Note: every value here is a machine-learned estimate of the named method's result; none was calculated or measured. Some random noise has been added.

System: YF3(010) (β-YF3 structure) covered first with Cl impurities at 1.3e15 cm⁻² and then with Sn(100) (remark: not checked against measurements); functional: ML-r2SCAN; relaxed interfacial work of separation: 0.1 J/m².
Q: What is the ML-r2SCAN solute segregation energy (energy with the dopant at its preferred interface site less that with it in the semiconductor) for a single Hf interstitial in the interfacial region of Hf5Si3 (Mn5Si3 type)/Ge(001) (remark: an idealized interface)? A: -3.30 eV.
The ML-HSE06 result for the sequential binding energy (energy with which the preformed neutral cluster holds one further neutral interstitial) of the Al_i defect held at a vacancy whose nearest neighbours include one Sb in silicon is 5.4 eV.
The segregation energy (final minus initial energy as the dopant leaves the semiconductor interior for the best interface site) that ML-r2SCAN assigns to the Cr3Si (A15)/Si(110) heterointerface hosting a single Zn atom replacing Si (remark: an idealized interface) is -2.1 eV.
If you need the dopant segregation energy (best interface site relative to the semiconductor interior, negative if the interface is preferred) for an interstitial H atom at the HfGe/Si(111) interface (remark: an idealized interface), ML-r2SCAN gives -1.4 eV.
The ML-HSE06 neutral complex binding energy for the nearest-neighbour configuration of the Sb_Mg substitutional defect and the Pd_i defect in rock-salt MgO is 2.0 eV.
